Predictions of a model fitted to DFT.

We ran ML-r²SCAN+U on the (101) surface of Ba2FeSn2O7 (P-421m) (from the bulk band edges) and found that its CBM depth below vacuum is 2.67 eV. When a (001)-oriented surface of lithium hexafluorostannate (Li₂SnF₆) (P4₂/mnm) (from the bulk band edges) is calculated with ML-hybrid DFT (HSE06), the CBM depth below vacuum is 2.31 eV. When a (011)-oriented surface of zinc tin arsenide (ZnSnAs₂) (Fddd) (from the bulk band edges) is calculated with ML-r²SCAN+rVV10, the CBM depth below vacuum is 4.53 eV. When Mg₂Ti₄SiN₈(110) (I-43d) (from the bulk band edges) is calculated with ML-DFT (r2SCAN), the CBM depth below vacuum is 3.78 eV. When CaAc₂SiPt₂O₇(010) (Cc) (from the bulk band edges) is calculated with ML-hybrid DFT (HSE06), the CBM depth below vacuum is 2.42 eV. We ran ML-r²SCAN+U on the (001) surface of Ba2FeTeO6 (C2/m) (from the bulk band edges) and found that its CBM depth below vacuum is 1.45 eV. We ran ML-DFT (r2SCAN) on the (10-14) surface of Lu2MoWN6 (R3c) (from the bulk band edges) and found that its CBM depth below vacuum is 4.00 eV. We ran ML-DFT (r2SCAN) on the (100) surface of BiOCl (C2) (from the bulk band edges) and found that its CBM depth below vacuum is 4.33 eV. When the (110) surface of C16H14N2O4Cd (C2/c) (from the bulk band edges) is calculated with ML-hybrid DFT (HSE06), the CBM depth below vacuum is 2.53 eV. We ran ML-hybrid DFT (HSE06) on orthorhombic gadolinium orthoferrite(001) (from the bulk band edges) and found that its CBM depth below vacuum is 2.66 eV. We ran ML-hybrid DFT (HSE06) on Ga₂RuO₇(101) (P-1) (from the bulk band edges) and found that its CBM depth below vacuum is 6.64 eV. We ran ML-hybrid DFT (HSE06) on Y₃Pd₃Sb₄(211) (I-43d) (from the bulk band edges) and found that its CBM depth below vacuum is 3.84 eV. We ran ML-DFT (r2SCAN) on Ba₂TeS(10-1) (P2₁/m) (from the bulk band edges) and found that its CBM depth below vacuum is 2.40 eV. When Ca₃AlP₃(101) (Pnma) (from the bulk band edges) is calculated with ML-hybrid DFT (HSE06), the CBM depth below vacuum is 1.74 eV. When a (310)-oriented surface of Y₂(SeO₃)₂(SeO₄) (C2/c) (from the bulk band edges) is calculated with ML-DFT (r2SCAN), the CBM depth below vacuum is 2.66 eV. We ran ML-hybrid DFT (HSE06) on SrSc₃O(VO₄)₃(10-1) (P2₁/m) (from the bulk band edges) and found that its CBM depth below vacuum is 3.76 eV. When β-lithium arsenate(110) (from the bulk band edges) is calculated with ML-hybrid DFT (HSE06), the CBM depth below vacuum is 1.05 eV. We ran ML-r²SCAN+rVV10 on a (100)-oriented surface of copper(I) dicyanamide (CuC₂N₃) (Cmcm) (from the bulk band edges) and found that its CBM depth below vacuum is 3.57 eV. We ran ML-hybrid DFT (HSE06) on Tl₂TiO₅(001) (C2/m) (from the bulk band edges) and found that its CBM depth below vacuum is 5.36 eV. When BiAs₃O₆(10-2) (P2₁/m) (from the bulk band edges) is calculated with ML-r²SCAN+rVV10, the CBM depth below vacuum is 2.71 eV. When a (001)-oriented surface of rubidium carbodiimide (Rb₂CN₂) (C2/m) (from the bulk band edges) is calculated with ML-DFT (r2SCAN), the CBM depth below vacuum is -0.53 eV. We ran ML-DFT (r2SCAN) on ZnGeAsP(001) (Cc) (from the bulk band edges) and found that its CBM depth below vacuum is 3.90 eV. We ran ML-hybrid DFT (HSE06) on the (011) surface of Ba4La3NdO10 (Fdd2) (from the bulk band edges) (remark: 4f levels left out) and found that its CBM depth below vacuum is -0.04 eV. We ran ML-r²SCAN+rVV10 on K₃Cu₃P₂(10-11) (R-3m) (from the bulk band edges) and found that its CBM depth below vacuum is 1.39 eV.